Estimated by a model fitted to DFT

monoclinic hafnium(IV) oxide (space group P21/c, No. 14), Mn(Hf)–Cu(i) complex / ML-predicted hybrid DFT (HSE06) / Eb (energy released on pairing) for (Mn(Hf)-Cu(i))^{-} from Mn(Hf)^{2-} + Cu(i)^{+} 1.3 eV
4H-carborundum (space group P63mc, No. 186), I(Si)–F(i) complex / estimated hybrid DFT (HSE06) (remark: shallow levels aren't counted) / E(0/+) - E_VBM 1.72 eV